# Neural-network predictions for known or invented materials (not simulated directly)

Task: estimate the ML-r2SCAN+rVV10 result for PbTiO₃(210) (P4mm) grown on CaMg₂Bi₂(0001) (P3̄m1) (remark: this method failed a lab check).
Answer: work of separation 1.4 J m⁻²

Q: What does ML-r2SCAN+rVV10 give for tetragonal TlLaZn₂Sb₂O (space group P4/nmm)?
A: The estimated band gap E_g is 0.0 eV.

Q: What does ML-DFT-r2SCAN give for the AlGaN₂(101̄0)/HfPd₃ interface?
A: The specific interfacial energy is 1.7 J m⁻².

Task: estimate the ML-DFT-r2SCAN result for orthorhombic La₂₁Pd₇Pt₈ (space group Imm2).
Answer: E_f -0.9 eV atom⁻¹

Q: What does ML-DFT-HSE06 give for the (112̄0) face of trigonal ordered In₀.₅Al₀.₅S (space group P3m1) (from the bulk band edges)?
A: The ionization potential is 5.5 eV.

Q: What does ML-DFT-HSE06 give for hexagonal Ra₂CdI₆ (space group P6̄2m)?
A: The estimated band gap E_g is 3.0 eV.

Task: estimate the ML-DFT-r2SCAN result for orthorhombic WMnFeB₄ (space group Imm2).
Answer: compression modulus 265 GPa

Task: estimate the ML-r2SCAN+rVV10 result for the Al(111)/monolayer α-In₂Se₃ (octahedral In down) junction.
Answer: ideal work of separation (unrelaxed) 0.9 J m⁻²